Approximate values: calculated results with some random noise added.

The table lists the approximate HSE06 migration energy along [0 1 0] for F migration by the vacancy mechanism in Ga2O3 (C2/m, β-phase, on O's site, paired with a vacancy of O, charge +3) (remark: The guest and the vacancy have formal charges of one sign, so they may repel, and be kept together only by the definition) as 1.38 eV.
Question: For F on O's site in α-quartz GeO2 (P3121), what is the charge-state transition level (1+/1−) referenced to the VBM in approximate r²SCAN? Answer: about 3.1 eV.
The approximate r²SCAN result for the migration energy barrier E_m parallel to the (0 0 1) plane of nitrogen interstitial migration in bulk 2H-MoS2 (1- charge state) is about 1.95 eV.
We consider Al for Si in plane 4 (site 1, with 4 Si as neighbours) at a contact of amorphous Ti0.50Si0.50 on Si, sample 14, for which the approximate r²SCAN (VASP, relaxed, k points: 4) electron injection barrier shift is about 0.73 eV.
We consider La/a-Al2O3 (remark: a learned potential made the glass), for which the approximate r²SCAN rigid work of separation is about 3.04 J/m^2.
The value we adopt for the approximate r²SCAN+rVV10 with HSE06 band edges n-type Schottky barrier of the Tl(0001)/1L-WS2 contact (remark: this method failed a lab check: a barrier's change between two contacts, against spectra) is 0.07 eV.
In the approximate HSE06 description of scandium substituted for aluminum or gallium at the interface between Al0.25Ga0.75N and the GaN(0001) substrate (2.85×10¹⁴ per cm²), the partition energy in Al0.25Ga0.75N relative to GaN is about -0.08 eV.
For the Pb/Ga2AsSb(110) interface (remark: this method failed a lab check: a barrier's change between two contacts on one III–V crystal; this method failed a lab check: a barrier's change between two nitrides or other such compounds on Si or Ge), the approximate r²SCAN with HSE06 band edges n-type Schottky barrier is 0.43 eV.
When Li as an interstitial at the interface of Si0.5Ge0.5 on Si(110) (1.19×10¹⁴ per cm²) (remark: the alloy is an ordered stand-in) is treated with approximate r²SCAN, the impurity energy at the interface relative to the Si interior is -0.1 eV.
Based on approximate r²SCAN, the impurity energy at the interface relative to the Ge interior for Te_Ge at the GaAs/Ge(001) heterointerface (1.55×10¹⁴ per cm²) is estimated at -0.16 eV.
Result for the fluorine-vacancy pair (F_{O}–Va_{O}) in monoclinic ZrO2 (P21/c), approximate PBE0 level, charge-state transition level (3+/2+) referenced to the VBM: about 4.06 eV.
In the case of the magnesium-tin pair (Mg_{In}–Sn_{In}) in c-In2O3, the charge-state transition level (1+/0) under the CBM from approximate HSE06 is about 1.93 eV.
This section concerns the calcium-vacancy pair (Ca_{Al}–Va_{Al}) in wurtzite AlN (remark: Ca_Al–v_Al(+2) can rearrange into a lower defect; the host may rearrange around Ca_Al–v_Al(+2); Ca_Al–v_Al(+1) can rearrange into a lower defect; the host may rearrange around Ca_Al–v_Al(+1); Ca_Al–v_Al can rearrange into a lower defect), whose charge-state transition level (2+/1+) referenced to the VBM in approximate PBE0 is about 1.63 eV.
